Task: estimate the ML-r2SCAN with HSE06's shift result for indium-antimony-selenium glass (33 at.% In, 27 at.% Sb and 40 at.% Se) (remark: a learned potential made the glass; this method failed a lab check).
Answer: estimated Tauc bandgap E_g 0.44 eV

Q: What does ML-r2SCAN with HSE06's shift give for amorphous Sn30Hf29Y27In14 oxide (remark: a learned potential made the glass; this method failed a lab check)?
A: The estimated Tauc bandgap E_g is 3.84 eV.

Q: What does ML-r2SCAN with HSE06's shift give for amorphous Al61Hf21Ge9Zn9 oxide (remark: a learned potential made the glass; this method failed a lab check)?
A: The estimated Tauc bandgap E_g is 5.28 eV.

Task: estimate the ML-r2SCAN with HSE06's shift result for Hf18.2Mg9.7Nb4.7Ti3.2O64.2 glass (remark: a learned potential made the glass; this method failed a lab check).
Answer: estimated Tauc bandgap E_g 4.39 eV

Task: estimate the ML-r2SCAN with HSE06's shift result for Lu28.8Y11.2O60 glass (remark: a learned potential made the glass; this method failed a lab check).
Answer: estimated Tauc bandgap E_g 5.02 eV

Task: estimate the ML-r2SCAN with HSE06's shift result for Si33.5Mg4.6O42.7N19.2 glass (remark: a learned potential made the glass; this method failed a lab check).
Answer: estimated Tauc bandgap E_g 5.51 eV

Task: estimate the ML-r2SCAN with HSE06's shift result for antimony-selenium glass (55 at.% Sb and 45 at.% Se) (remark: a learned potential made the glass; this method failed a lab check).
Answer: estimated Tauc bandgap E_g 0.68 eV

Task: estimate the ML-r2SCAN with HSE06's shift result for tin-germanium-antimony-sulfur glass (7 at.% Sn, 23 at.% Ge, 20 at.% Sb and 50 at.% S) (remark: a learned potential made the glass; this method failed a lab check).
Answer: estimated Tauc bandgap E_g 0.95 eV

Task: estimate the ML-r2SCAN with HSE06's shift result for amorphous B49Se51 (remark: a learned potential made the glass; this method failed a lab check).
Answer: estimated Tauc bandgap E_g 2.62 eV

Q: What does ML-r2SCAN with HSE06's shift give for a-Ta$_{0.55}$Ga$_{0.45}$O$_{1.76}$N$_{0.2}$ (remark: a learned potential made the glass; this method failed a lab check)?
A: The estimated Tauc bandgap E_g is 4.24 eV.

Task: estimate the ML-r2SCAN with HSE06's shift result for Hf32.4Al3.2O54.1N10.3 glass (remark: a learned potential made the glass; this method failed a lab check).
Answer: estimated Tauc bandgap E_g 4.13 eV

Task: estimate the ML-r2SCAN with HSE06's shift result for tin-silver-selenium-sulfur glass (3 at.% Sn, 2 at.% Ag, 72 at.% Se and 23 at.% S) (remark: a learned potential made the glass; this method failed a lab check).
Answer: estimated Tauc bandgap E_g 1.36 eV

Q: What does ML-r2SCAN with HSE06's shift give for Mg36.7B5.6Ge4.2O53.5 glass (remark: a learned potential made the glass; this method failed a lab check)?
A: The estimated Tauc bandgap E_g is 4.45 eV.

Q: What does ML-r2SCAN with HSE06's shift give for Al23.3B5.7Ge5Si4.2O61.8 glass (remark: a learned potential made the glass; this method failed a lab check)?
A: The estimated Tauc bandgap E_g is 5.25 eV.

Q: What does ML-r2SCAN with HSE06's shift give for (Hf0.86Si0.14)O2 glass (remark: a learned potential made the glass; this method failed a lab check)?
A: The estimated Tauc bandgap E_g is 5.60 eV.

Q: What does ML-r2SCAN with HSE06's shift give for Si24.8Al6.5Zr3.8Ca3O45.8N16.1 glass (remark: a learned potential made the glass; this method failed a lab check)?
A: The estimated Tauc bandgap E_g is 4.45 eV.

Task: estimate the ML-r2SCAN with HSE06's shift result for amorphous Ni59Ba41 oxide (remark: a learned potential made the glass; this method failed a lab check).
Answer: estimated Tauc bandgap E_g 3.61 eV

Q: What does ML-r2SCAN with HSE06's shift give for amorphous Fe36Zr26Al26Si12 oxide (remark: a learned potential made the glass; this method failed a lab check)?
A: The estimated Tauc bandgap E_g is 4.43 eV.

Q: What does ML-r2SCAN with HSE06's shift give for Sc30.2Ba7La4.1O58.6 glass (remark: a learned potential made the glass; this method failed a lab check)?
A: The estimated Tauc bandgap E_g is 5.23 eV.

Q: What does ML-r2SCAN with HSE06's shift give for B19.3Sr11.3W11.3O25.5N32.5 glass (remark: a learned potential made the glass; this method failed a lab check)?
A: The estimated Tauc bandgap E_g is 3.47 eV.

Q: What does ML-r2SCAN with HSE06's shift give for amorphous Ta50Ge37Zr13 oxide (remark: a learned potential made the glass; this method failed a lab check)?
A: The estimated Tauc bandgap E_g is 4.97 eV.

Task: estimate the ML-r2SCAN with HSE06's shift result for titanium-boron-selenium glass (5 at.% Ti, 33 at.% B and 62 at.% Se) (remark: a learned potential made the glass; this method failed a lab check).
Answer: estimated Tauc bandgap E_g 2.02 eV

Task: estimate the ML-r2SCAN with HSE06's shift result for amorphous Si63Al20Ti17 oxide (remark: a learned potential made the glass; this method failed a lab check).
Answer: estimated Tauc bandgap E_g 4.62 eV

Task: estimate the ML-r2SCAN with HSE06's shift result for gallium-germanium-sulfur glass (22 at.% Ga, 14 at.% Ge and 64 at.% S) (remark: a learned potential made the glass; this method failed a lab check).
Answer: estimated Tauc bandgap E_g 2.44 eV

Task: estimate the ML-r2SCAN with HSE06's shift result for silver-germanium glass (42 at.% Ag and 58 at.% Ge) (remark: a learned potential made the glass; this method failed a lab check).
Answer: estimated Tauc bandgap E_g 0.77 eV

Task: estimate the ML-r2SCAN with HSE06's shift result for amorphous Si56Al44 oxynitride with 11% N (remark: a learned potential made the glass; this method failed a lab check).
Answer: estimated Tauc bandgap E_g 5.97 eV

Task: estimate the ML-r2SCAN with HSE06's shift result for Na32.6Ba25.6O41.9 glass (remark: a learned potential made the glass; this method failed a lab check).
Answer: estimated Tauc bandgap E_g 3.27 eV

Task: estimate the ML-r2SCAN with HSE06's shift result for La27.7Zr10.2O62 glass (remark: a learned potential made the glass; this method failed a lab check).
Answer: estimated Tauc bandgap E_g 5.09 eV

Task: estimate the ML-r2SCAN with HSE06's shift result for amorphous Sb40As30Te30 (remark: a learned potential made the glass; this method failed a lab check).
Answer: estimated Tauc bandgap E_g 0.41 eV

Q: What does ML-r2SCAN with HSE06's shift give for Si22.5Mg17.7O53.8N6 glass (remark: a learned potential made the glass; this method failed a lab check)?
A: The estimated Tauc bandgap E_g is 5.64 eV.

Q: What does ML-r2SCAN with HSE06's shift give for amorphous Mg54Lu46 oxide (remark: a learned potential made the glass; this method failed a lab check)?
A: The estimated Tauc bandgap E_g is 4.69 eV.

Task: estimate the ML-r2SCAN with HSE06's shift result for Hf29.9In4.1O66 glass (remark: a learned potential made the glass; this method failed a lab check).
Answer: estimated Tauc bandgap E_g 4.98 eV